GaMo on top of ZrO₂ by ML-r2SCAN (remark: a learned potential made the glass; this method failed a lab check) => gate electrode EWF 4.03 eV
A15 W, dilute Y dopant by ML-r2SCAN => ΔH_sol (elemental solute reference) 2.91 eV
triclinic CuI₂ [P1̄] by ML-r2SCAN+rVV10 => effective mass of holes 1.36 m₀
tetragonal Al₃CuP₂Se₂ [P4̄m2], interstitial B (Bᵢ), at the chemical potential limit most favorable to the defect by ML-r2SCAN with HSE06 band edges (remark: further charges may be stable) => E_form (E_F at midgap) 3.95 eV
orthorhombic CoK₆P₃S₁₂ [Pbcm] by ML-r2SCAN+rVV10 and PBEsol+U => high-frequency dielectric constant 4.46
orthorhombic BiO₄Pt(120) surface [Pna2₁] by ML-r2SCAN+rVV10 => surface formation energy 1.22 J/m^2
Sr2YGaO5 [Ima2] by ML-r2SCAN => ε_s 15.3
HfOs/CdZnTe₂(110) by ML-r2SCAN => specific interface energy γ_i 1.00 J/m^2